Surrogate-model predictions for possibly hypothetical materials (not simulated directly).

amorphous Si53Ta47 oxynitride with 7% N | ML-r2SCAN meta-GGA (remark: a learned potential made the glass) | E_form -2.77 eV per atom
amorphous SiO2–Ta2O5–Sc2O3 (91.3 mol% SiO2, 7.1 mol% Ta2O5, 1.6 mol% Sc2O3) | ML-r2SCAN meta-GGA (remark: a learned potential made the glass) | E_form -2.94 eV per atom
amorphous Ge54Si14Te32 (at.%) | ML-r2SCAN+D3 (remark: a learned potential made the glass) | E_form 0.05 eV per atom
amorphous Al2O3–MgO–SiO2 (37.9 mol% Al2O3, 40 mol% MgO, 22.1 mol% SiO2) | ML-r2SCAN meta-GGA (remark: a learned potential made the glass) | E_form -3.03 eV per atom
amorphous Ga17Sb39Se23S21 (at.%) | ML-r2SCAN+D3 (remark: a learned potential made the glass) | E_form -0.29 eV per atom
amorphous La2O3–TiO2–SiO2 (43.9 mol% La2O3, 46 mol% TiO2, 10.1 mol% SiO2) | ML-r2SCAN meta-GGA (remark: a learned potential made the glass) | E_form -3.39 eV per atom
amorphous Ga29Si20S51 (at.%) | ML-r2SCAN+D3 (remark: a learned potential made the glass) | E_form -0.47 eV per atom
amorphous Ta43Ge43As14 oxide | ML-r2SCAN meta-GGA (remark: a learned potential made the glass) | E_form -2.46 eV per atom
amorphous Ge13Sb7Ga9Se71 | ML-r2SCAN+D3 (remark: a learned potential made the glass) | E_form -0.21 eV per atom
amorphous Si60Ir20Sr11Y9 oxide | ML-r2SCAN meta-GGA (remark: a learned potential made the glass) | E_form -2.81 eV per atom
amorphous Si3As6Te8Se83 (at.%) | ML-r2SCAN+D3 (remark: a learned potential made the glass) | E_form 0.04 eV per atom
amorphous Mg14As39Te22Se25 (at.%) | ML-r2SCAN+D3 (remark: a learned potential made the glass) | E_form -0.19 eV per atom